Estimates from a network trained on simulations for known or invented materials (not simulated directly)

We ran ML-r2SCAN+rVV10 on a-Nb₀.₆₅La₀.₃₅Ox (remark: a learned potential made the glass) and found that its density is 5.20 g/cm³.